Estimates from a network trained on simulations for possibly hypothetical materials:

* Ca2U3AuAl4 [P-4m2]: ML-r²SCAN unscreened plasma energy of free electrons 1.7 eV
* Ta12Nb4Ge3C11 [Pmn2_1]: ML-r²SCAN unscreened plasma energy of free electrons 3.1 eV
* HfPdPtCa [I-4m2]: ML-r²SCAN unscreened plasma energy of free electrons 3.8 eV
* AlRhTl3 [P2_1/m]: ML-r²SCAN unscreened plasma energy of free electrons 4.1 eV
* Nb2V5Hg4 [P-1]: ML-r²SCAN unscreened plasma energy of free electrons 2.4 eV
* Y3In8 [Pmna]: ML-r²SCAN unscreened plasma energy of free electrons 3.8 eV
* LaMgRhGe2 [I-4m2]: ML-r²SCAN unscreened plasma energy of free electrons 3.4 eV
* MnPZnN [R3m]: ML-r²SCAN unscreened plasma energy of free electrons 2.4 eV
* Ca3Ni4Ga4 [Immm]: ML-r²SCAN unscreened plasma energy of free electrons 4.0 eV
* MgCr7(SO4)12 [P1]: ML-r2SCAN+U unscreened plasma energy of free electrons 0.9 eV
* NiNb4Al5 [P4/mmm]: ML-r²SCAN unscreened plasma energy of free electrons 4.7 eV
* Y7Mg9Ga5Ni20 [Pmma]: ML-r²SCAN unscreened plasma energy of free electrons 2.8 eV